* TbPO3 in Pnma, at a temperature of 300 K: ML-r2SCAN+U lattice thermal conductivity κl in the absence of isotopic disorder 6.1 W m⁻¹ K⁻¹